crystal, space group, case, theory, remark, result
silver tantalum vanadium fluoride (Ag4Ta7VF48), "P1, No. 1", -, ML-HSE06, -, predicted VBM–CBM gap 3.01 eV
intermetallic Li9La3HgMo3, "Imma, No. 74", -, ML-r2SCAN, without LO-TO splitting, highest phonon wavenumber at q = 0 (without LO–TO splitting) 441 cm^-1
rubidium bismuth tin sulfide (Rb3Bi3SnS8), "R-3m, No. 166", -, ML-r2SCAN+rVV10, -, formation energy -0.85 eV atom⁻¹
CaV2O6, Pbcn, Ni on Ca's site, ML-HSE06, further charges may be stable, (1+/0) CTL above the VBM 0.61 eV
CuAlSeS, "Cc, No. 9", -, ML-r2SCAN, -, αV/3 at 300 K 8.5 ×10⁻⁶ K⁻¹
Ca0.5Pb0.5Zr0.75Sn0.25O3/SrHf0.75Sn0.25O3 on BaSnO3(001), -, -, an ML model of a dielectric-dependent hybrid + spin-orbit coupling, this method failed a lab check, valence band offset of Ca0.5Pb0.5Zr0.75Sn0.25O3 with respect to SrHf0.75Sn0.25O3 1.37 eV
sodium osmium platinum oxide (NaOsPtO5), "Pm, No. 6", -, ML-r2SCAN, -, αV/3 at 300 K 6.3 ×10⁻⁶ K⁻¹
MnVCu5SbO8, P-1, -, ML-r2SCAN+U, without LO-TO splitting, highest phonon wavenumber at q = 0 (without LO–TO splitting) 743 cm^-1
intermetallic Ir2MoGa (105), "P4/mmm, No. 123", -, ML-r2SCAN, -, work function Φ 4.94 eV
strontium gold arsenide (Sr2AuAs), "Cmcm, No. 63", -, ML-r2SCAN+rVV10, -, G 24.2 GPa
Sn3O4 (tritin tetraoxide), "P21/c, No. 14", H interstitial defect, "an ML model of the study of a defect (r2SCAN+rVV10, against HSE06's band edges)", further charges may be stable, "E_form (mid-gap Fermi level, growth conditions favoring the defect) 1.03 eV"
magnesium manganese gallium oxide (MgMn2GaO6), "I-4, No. 82", "interchange of one Ga atom and one Mn atom, charge: 0", ML-r2SCAN+U, -, formation energy of a close antisite pair 0.68 eV
bilayer CdAl2Te6, -, -, ML-r2SCAN+rVV10, this method failed a lab check, separation energy per unit area 0.267 J/m²
silver tantalum telluride (Ag3TaTe4), "Cmcm, No. 63", (150)-oriented surface, ML-RPBE, -, O adsorption energy (RPBE) 1.01 eV
cesium indium aluminum telluride (Cs4In3AlTe8), "Cc, No. 9", -, ML-HSE06, -, predicted VBM–CBM gap 2.28 eV
2L-SiH, -, -, ML-r2SCAN+rVV10, this method failed a lab check, separation energy per unit area 0.155 J/m²
Ti7Cu2Si2Sn16O36, "I222, No. 23", -, ML-HSE06, -, predicted VBM–CBM gap 1.78 eV
amorphous Si55B39La6 oxynitride with 8% N, -, -, ML-r2SCAN+rVV10, a learned potential made the glass, mass density ρm 2.44 g/cc
amorphous S65Sc23Al12 oxynitride with 11% N, -, -, an ML model of a learned potential, -, ρ_mass 3.07 g/cc
junction between GaAs1−xPx (x = 0.4375) and Al0.5625Ga0.4375As0.0625P0.9375 grown on GaP(001), -, -, ML-HSE06 + spin-orbit coupling, this method failed a lab check, valence band offset of GaAs0.5625P0.4375 with respect to Al0.5625Ga0.4375As0.0625P0.9375 0.71 eV
Pm-3m NiAl(110) on F-43m AlP(110), -, -, ML-r2SCAN+rVV10 with HSE06 band edges, this method failed a lab check, φBn 0.52 eV
"amorphous silicon hafnium oxynitride (Hf/(Si+Hf) = 0.37, N/(N+O) = 0.15)", -, -, ML-r2SCAN, a learned potential made the glass, zero-frequency dielectric constant 8.6
magnesium tin iodide (MgSnI6), "P-31c, No. 163", -, ML-r2SCAN and r2SCAN+rVV10, -, static dielectric constant ε0 8.4
ZrSiS–1L-PtTe2 interface, -, -, ML-r2SCAN+rVV10, -, rigid work of separation 0.33 J/m²